Rough figures, taken from calculations and perturbed at random.

The predicted segregation energy at the most favorable site for Tl in the Ni matrix (T = 500 K), using approximate r²SCAN, is -1.17 eV.
As for the Ga_Si defect coordinated to 2 Co and 3 Si at site 4 in plane 2 of Si/a-Co0.50Si0.50 junction sample 1, the shift in the Schottky barrier for electrons with approximate HSE06 (Ansatz, unrelaxed, k points: 2, spin: True) comes out at 0.1 eV.
If you need the E(impurity at interface) − E(impurity in bulk Ge) for interstitial H at the Ge/Si0.25Ge0.75(001) interface (1.59×10¹⁴ per cm²) (remark: the alloy is an ordered stand-in), approximate r²SCAN gives about -0.03 eV.
In this work, the binding energy E_b for neutral defects (positive = bound) for the Sn_C-Sn_C associate in diamond (carbon) (remark: Sn_C–Sn_C(0) may not be converged) at the approximate HSE level is about -4.22 eV.
As for the W_In-N_O associate in monoclinic indium gallium zinc oxide (P2/m, no. 10, an ordered alloy) (remark: N_O–W_In(+7) has rearranged away from the named sites; N_O–W_In(+7) may not be converged), the metastable (7+/6+) defect level above the top of the valence band with approximate r²SCAN comes out at -0.6 eV.
Modelling substitutional Se on Ge or Si sites at the Ge/Si0.25Ge0.75(001) interface (0.79×10¹⁴ per cm²) (remark: the alloy is an ordered stand-in) with approximate r²SCAN, one finds that the E(impurity at interface) − E(impurity in bulk Ge) is about -0.10 eV.
Using approximate HSE06 + spin-orbit coupling, we find that the conduction band offset (second layer relative to the first layer) for a Cd0.4375Mg0.5625S0.125Se0.875/Zn0.625Hg0.375Se heterostructure, coherently strained to (001)-oriented InP is about -0.96 eV.
Approximate r²SCAN | Al0.25Ga0.75N on (0001) GaN with Bi substitution for N at the interface (2.85×10¹⁴ per cm²) | ΔE_seg (Al0.25Ga0.75N bulk → interface) | about -0.4 eV
The entry for Fm-3m RbH (100) deposited on Pna21 CdP2 (100) records the approximate r2SCAN+rVV10 with HSE06 band edges valence band offset (film relative to the substrate) as about -1.4 eV.
For a system consisting of Mn in the Ta matrix (T = 400 K), the approximate r²SCAN free energy change per solute atom on segregation from the bulk to grain boundaries is -0.75 eV.
Q: What is the approximate HSE06 + spin-orbit coupling conduction band offset (second layer relative to the first layer) for an InP/In0.75Al0.1875Ga0.0625P heterostructure, coherently strained to (001)-oriented InP? A: about 0.28 eV.
At the approximate r²SCAN level, the free energy change per solute atom on segregation from the bulk to grain boundaries for Cu in Al at 600 K is about -0.18 eV.
The value we adopt for the approximate PBE0 (1-/2-) defect level above the top of the valence band of the v_O-F_O associate in sinoite (disilicon dinitride oxide) is 6.4 eV.
Property: conduction band offset (top layer relative to the bottom layer); system: ZrSeS on SnS2; approximate r2SCAN+rVV10 with HSE06 band edges value: about -0.36 eV.
